| Crystal | Space group | Theory | RI (long-wavelength limit) |
|---|---|---|---|
| Na2CeO2Cl4 | C2/m, no. 12 | ML-r2SCAN shifted to the HSE06 gap | 1.73 |
| C16H16VN2O3 | P-1, no. 2 | ML-r2SCAN+rVV10 shifted to the HSE06 gap | 1.83 |
| Cs3P2H6NO12 | Cc, no. 9 | ML-r2SCAN shifted to the HSE06 gap | 1.539 |
| boracic acid | P3_2, no. 145 | ML-r2SCAN+rVV10 shifted to the HSE06 gap | 1.508 |
| Cs4RbCuO2Se | P4/mmm, no. 123 | ML-r2SCAN+rVV10 shifted to the HSE06 gap | 1.83 |
| CsP2 | C2/m, no. 12 | ML-r2SCAN shifted to the HSE06 gap | 2.40 |
| SrSc2Cd2SeO5 | C2/c, no. 15 | ML-r2SCAN shifted to the HSE06 gap | 2.18 |
| C11H17BrO2 | P2_1, no. 4 | ML-r2SCAN+rVV10 shifted to the HSE06 gap | 1.65 |
| CeNI | P4/nmm | ML-r2SCAN shifted to the HSE06 gap with spin–orbit coupling | 2.76 |
| Zn2(UO4)(TeO3) | P2_1, no. 4 | ML-r2SCAN shifted to the HSE06 gap | 1.98 |
| Rb5OIF2 | Immm | ML-r2SCAN+rVV10 shifted to the HSE06 gap | 1.61 |
| Li3Ca2USe6 | C2/m | ML-r2SCAN+rVV10 shifted to the HSE06 gap | 2.42 |
| YGdH2I4 | P-6m2 | ML-r2SCAN+rVV10 shifted to the HSE06 gap | 2.25 |
| Rb3MnSr2Br9 | P-3m1, no. 164 | ML-r2SCAN+U+rVV10 shifted to the HSE06 gap | 1.69 |
| C3H5N3O4S | P-1 | ML-r2SCAN+rVV10 shifted to the HSE06 gap | 1.67 |
| Rb3NaTiO4 | P2_1/c, no. 14 | ML-r2SCAN shifted to the HSE06 gap | 1.70 |
| CdMoPa2O8 | I-4 | ML-r2SCAN shifted to the HSE06 gap | 2.36 |
| FeGa2SiO6 | C2/c, no. 15 | ML-r2SCAN+U shifted to the HSE06 gap | 1.84 |
| RaBa3Cl8 | I4/mmm | ML-r2SCAN+rVV10 shifted to the HSE06 gap | 1.70 |
| calcium thiosilicate | Fddd, no. 70 | ML-r2SCAN shifted to the HSE06 gap | 2.10 |
| CdBiO2I | Cmcm, no. 63 | ML-r2SCAN shifted to the HSE06 gap | 2.31 |
| RbAl4HC13O13 | Cc, no. 9 | ML-r2SCAN+rVV10 shifted to the HSE06 gap | 1.67 |
| Li2ThO3 | C2/m, no. 12 | ML-r2SCAN+rVV10 shifted to the HSE06 gap | 1.88 |
| CeZnAsO | R-3m | ML-r2SCAN shifted to the HSE06 gap | 2.95 |
| rubidium magnesium chloride | P6_3/mmc, no. 194 | ML-r2SCAN+rVV10 shifted to the HSE06 gap | 1.66 |
| SnN | Pmn2_1, no. 31 | ML-r2SCAN+rVV10 shifted to the HSE06 gap | 2.87 |
| Ca18Si13O42 | P1, no. 1 | ML-r2SCAN+U shifted to the HSE06 gap | 1.72 |
| Sc4SnOS6 | Cm | ML-r2SCAN shifted to the HSE06 gap | 2.81 |
| Ta3SBr4F3 | P3m1 | ML-r2SCAN+rVV10 shifted to the HSE06 gap | 2.39 |
| Na2LiAlAs2 | Cmce | ML-r2SCAN shifted to the HSE06 gap | 2.70 |
| HfGe4O10 | Pbcn, no. 60 | ML-r2SCAN shifted to the HSE06 gap | 1.95 |
| C7H5FeO7Cr | P-1, no. 2 | ML-r2SCAN+rVV10 shifted to the HSE06 gap | 1.87 |